Machine-learning estimates, not calculations

Calculations on the Ga_In-Ta_In pair in zinc-blende InP with ML-estimated HSE06 (remark: shallow levels aren't counted) yield a +1/0 ionization level above the VBM of 1.21 eV. With surrogate HSE06, we obtain for the As vacancy beside As replacing a Ga atom in zinc-blende GaAs a binding energy (Fermi level at the conduction band's bottom) of 1.39 eV. With estimated HSE06, we obtain for the complex formed by a vanadium interstitial and O-site N in monoclinic HfO₂ an E_bind for Fermi energy at the conduction band edge (positive if bound) of -0.12 eV. Calculations on a nearest-neighbor pair of interstitial Si and a F_i interstitial in quartz (SiO2) (space group P3221) with surrogate HSE06 (remark: shallow levels aren't counted) yield a location of ε(-1/-2) above the valence band edge of 7.54 eV. Calculations on the Se-on-O substitution immediately neighbouring the Y-on-Sn substitution in rutile SnO2 with ML-estimated HSE06 (remark: shallow levels aren't counted) yield a +5/+3 ionization level above the VBM of 0.52 eV. Calculations on an extra, interstitial N atom beside a Hf atom occupying a Zr site in monoclinic ZrO2 with ML-predicted HSE06 (remark: shallow levels aren't counted) yield a +2/+1 thermodynamic level (from VBM) of 2.04 eV. With ML-predicted HSE06, we obtain for B at a Si site paired with Ge on the C site in 3C-SiC an energy lowering upon pairing, B_Si(0) + Ge_C(0) → B_Si–Ge_C(0) of 1.82 eV. Calculations on interstitial Ge atoms in the +2 charge state in BAs (space group F-43m) (zinc-blende) with ML-predicted r2SCAN yield a migration barrier of 2 eV. With surrogate HSE06, we obtain for indium substituting for hafnium next to a sodium atom occupying a silicon site in hafnon (HfSiO4) (remark: shallow levels aren't counted) a ε(+2/+1) above the valence band maximum of 0.03 eV. With ML-predicted HSE06, we obtain for interstitial Cr next to interstitial F in silicon (remark: shallow levels aren't counted) a transition level above valence band (+2/0) of 0.24 eV. With estimated HSE06, we obtain for As on C's site next to interstitial Ni in diamond a binding energy (positive if they attract) (As_C(+1) + Ni_i(-1) → As_C–Ni_i(0)) of 2.19 eV. Calculations on the first-neighbour pair formed by Ga at a site normally held by Sc and Ga substituting for Sc in bixbyite Sc2O3 with surrogate HSE06 (remark: shallow levels aren't counted) yield a 0/-2 charge-state transition energy above the VBM of 5.19 eV. Calculations on a W atom occupying an Al site paired with Y in place of one Al atom in α-Al2O3 with ML-HSE06 (remark: shallow levels aren't counted) yield a (+2/+1) level measured from the valence band maximum of 3.41 eV. Calculations on a copper interstitial beside iron in place of one gallium atom in wurtzite GaN (space group P63mc) with ML-estimated HSE06 yield a charge-conserving binding energy for Fe_Ga(0) + Cu_i(+1) → Fe_Ga–Cu_i(+1) of 0.33 eV. With estimated HSE, we obtain for vanadium at an interstitial site paired with an indium vacancy in bixbyite In2O3 (space group Ia-3) (remark: shallow levels aren't counted) a (+/0) CTL above the VBM of 1.73 eV. Calculations on the nearest-neighbour configuration of the Ta_B substitutional defect and O occupying one N site in h-BN with estimated HSE06 (remark: shallow levels aren't counted) yield a transition level for +1/0 relative to the VBM of 3.59 eV. Calculations on indium replacing a magnesium atom paired with an In_Mg substitution in rock-salt MgO with ML-predicted HSE06 (remark: shallow levels aren't counted) yield a ε(+2/+1) − E_V of 5.59 eV. With ML-predicted HSE06, we obtain for the first-neighbour pair formed by C on the O sublattice and one Ta atom in place of a host Y atom in bixbyite Y2O3 a binding energy, neutral complex from neutral partners of 4.86 eV. With ML-predicted HSE06, we obtain for the 1NN complex of a single Al atom replacing Hf with the Ge_Zr substitutional defect in HfZrO4 (space group Pc) (an ordered alloy) (remark: shallow levels aren't counted) a -1/-3 level relative to the VBM of 4.3 eV. Calculations on the +1 state of Ta atom at an interstitial site in cuprite Cu2O with estimated r2SCAN yield a rate-limiting migration barrier of 0.77 eV. Calculations on mobile interstitial Ge with charge +2 in rhombohedral LiTaO3 with ML-estimated r2SCAN yield a migration barrier of 1.56 eV. Calculations on the Mg_In substitutional defect adjacent to an interstitial Co atom in CuAu-type InGaAs2 (an ordered alloy) with surrogate HSE06 (remark: shallow levels aren't counted) yield a +1/0 level, VBM-referenced of 0.36 eV. Calculations on Fe at an Al site beside an As_Al substitution in 2H-AlN with ML-HSE06 (remark: shallow levels aren't counted) yield a transition level above valence band (0/-1) of 3.63 eV. With surrogate r2SCAN, we obtain for Nb migration by the interstitial mechanism in GaSb (space group F-43m) (zinc-blende, charge +3) a kinetic barrier to long-range diffusion of 1.5 eV. With ML-HSE06, we obtain for the 1NN complex of substitutional Sn on the Ga site with a single N atom replacing P in zinc-blende GaP (remark: shallow levels aren't counted) a +1/0 charge-state transition energy above the VBM of 1.97 eV. Calculations on vacancy-assisted P on O sites (with V_O) carrying total charge +1 in BeO (wurtzite) with ML-estimated HSE06 yield a diffusion barrier of 3 eV. Calculations on the I_O-Li_Ga complex in β-Ga2O3 (space group C2/m) with estimated HSE06 (remark: shallow levels aren't counted) yield a transition level above valence band (+3/+1) of 1.2 eV. With ML-HSE06, we obtain for Be substituting for Cd as a nearest neighbour of a single Cd vacancy in cubic CdTe (remark: shallow levels aren't counted) a transition level above valence band (0/-2) of 0.61 eV. With ML-HSE06, we obtain for one Y atom in place of a host Si atom adjacent to In on the Si sublattice in zircon, ZrSiO4 (remark: shallow levels aren't counted) a transition level for +1/0 relative to the VBM of 0.53 eV. Calculations on interstitial Br, q = +1 in litharge-type SnO with surrogate HSE06 yield a long-range migration barrier of 0.56 eV. Calculations on As on O's site next to Na on Ge's site in quartz-type GeO2 with estimated HSE06 yield a binding energy of the neutral pair of 5.97 eV. With surrogate HSE06, we obtain for a complex of an As atom occupying a Se site and an I_Se substitution in cubic ZnSe (remark: shallow levels aren't counted) a ε(+1/0) referenced to the valence band edge of 0.2 eV.